A fitted model's guesses.

With ML-r2SCAN+rVV10, we obtain for triclinic Hf6H12N6O10Zn (space group P-1) a bulk modulus B of 63 GPa.
Calculations on rhombohedral Sc4CoRh2Ga (space group R-3m) with ML-r2SCAN yield a formation energy from the elements of -0.75 eV atom⁻¹.
Calculations on the La–Sr exchange defect in orthorhombic SrLa2O4 (space group Pnma) (charge: 0) with ML-r2SCAN yield an E_f (close antisite pair) of 0.37 eV.
With ML-r2SCAN, we obtain for a PtRu/a-HfSiO4 gate stack (remark: a learned potential made the glass; this method failed a lab check) a WF_eff of 5.12 eV.
Calculations on the (112) surface of Ca2BiF (space group Cmcm) (from the bulk band edges) with ML-HSE06 yield an ionisation energy of 3.70 eV.
With ML-r2SCAN+rVV10, we obtain for Fm-3m Cu(110) on Cmce Ta3I7(001) (remark: this method failed a lab check) an interfacial work of separation of 0.59 J m-2.
With ML-r2SCAN, we obtain for ZrMo2/AlSb(001) a specific interfacial energy of 0.49 J m-2.
With ML-r2SCAN with hybrid band edges, we obtain for the a-Sr0.9Si0.1O1.1–InGaAs2 interface (remark: a learned potential made the glass; this method failed a lab check) a conduction band offset ΔE_c (positive if lower in the semiconductor) of 2.17 eV.